Al9 Fe3 Sc1 Sr1 (space group C2/c, No. 15) | ML-DFT-r2SCAN | permittivity at 633 nm (ε2) 22.8
Sr2Mo2Co4Ni4Be3Si3As4 (space group I4/mmm) | ML-DFT-r2SCAN | states at Fermi level 0.413 per eV per atom
FrBaSb (space group P4/nmm) | ML-r2SCAN+rVV10 shifted to the HSE06 gap | refractive index at long wavelengths 2.62
As2 Ca1 Rh2 Sr1 (space group P-3m1, No. 164) | ML-DFT-r2SCAN | interband ε2 (2 eV) 9.5
Pt1 Sn1 Zr1 (space group P63mc, No. 186) | ML-DFT-r2SCAN | hydrostatic bulk modulus 143 GPa
Se6 Sn1 Ti2 (space group C2/m, No. 12) | ML-r2SCAN+rVV10 | unscreened plasma energy of free electrons 1.57 eV
Be2 Co1 Cu1 S4 (space group I-4, No. 82) | ML-HSEsol | estimated least direct gap 2.49 eV
Ac2 O6 Sc1 Y1 (space group P21/c, No. 14) | ML-r2SCAN+SOC | conduction spin splitting 0.0 meV
Co2 Ru1 Y2 (space group C2/c, No. 15) | ML-DFT-r2SCAN | lead of parallel spins over the best other order -15 meV per magnetic atom
non-crystalline Ta0.64Zn0.25C0.06N0.05 (2.214 g/cc) | ML-r2SCAN with HSE06's shift (remark: a learned potential made the glass; this method failed a lab check) | refractive index at 633 nm 2.631
B6 Ge4 V19 (space group P3, No. 143) | ML-DFT-r2SCAN | daylight through a 10 nm film 18.7 %
Ca5 Ge3 O11 (space group P-1, No. 2), substitutional N impurity at the O site, under the most favorable growth conditions for the defect | ML-r2SCAN with HSE06 band edges (remark: further charges may be stable) | formation energy with Fermi level at valence band top (charge +1) 2.35 eV